Crystal, Symmetry, Method, Result
Y2Ag3Mg4In, P-4m2, ML-r2SCAN meta-GGA, daylight through a 10 nm film 41.6 %
Ba2MnS2O, Pmmn, ML-r²SCAN+rVV10 and r²SCAN, hole polaron binding 136 meV